compound  method  remark  result
a-Be0.7Hf0.3O1.3/GaN gate stack  ML-r2SCAN with hybrid band edges  a learned potential made the glass; this method failed a lab check  conduction band discontinuity (Be0.7Hf0.3O1.3 minus GaN) 2.47 eV
a-TmO1.09N0.27/InP gate stack  ML-r2SCAN with hybrid band edges  a learned potential made the glass; this method failed a lab check; 4f levels left out  conduction band discontinuity (Tm1O1.09N0.27 minus InP) 2.03 eV
a-B0.9Ga0.1O1.5/4H-SiC gate stack  ML-r2SCAN with hybrid band edges  a learned potential made the glass; this method failed a lab check  conduction band discontinuity (B0.9Ga0.1O1.5 minus 4H-SiC) 2.95 eV
a-Be0.8Ti0.2O1.2/GaN gate stack  ML-r2SCAN with hybrid band edges  a learned potential made the glass; this method failed a lab check  conduction band discontinuity (Be0.8Ti0.2O1.2 minus GaN) 1.57 eV
a-Si0.6Ca0.4O1.6/1L-MoS2 gate stack  ML-r2SCAN with hybrid band edges  a learned potential made the glass; this method failed a lab check  conduction band discontinuity (Si0.6Ca0.4O1.6 minus MoS2) 3.16 eV
a-Al0.9La0.1O1.5/GaN gate stack  ML-r2SCAN with hybrid band edges  a learned potential made the glass; this method failed a lab check  conduction band discontinuity (Al0.9La0.1O1.5 minus GaN) 2.57 eV
amorphous Sc0.7Si0.3O1.65 on InAlAs2  ML-r2SCAN with hybrid band edges  a learned potential made the glass; this method failed a lab check  conduction band discontinuity (Sc0.7Si0.3O1.65 minus InAlAs2) 2.24 eV
amorphous Ti0.7La0.3O1.85 on 4H-SiC  ML-r2SCAN with hybrid band edges  a learned potential made the glass; this method failed a lab check  conduction band discontinuity (Ti0.7La0.3O1.85 minus 4H-SiC) -0.26 eV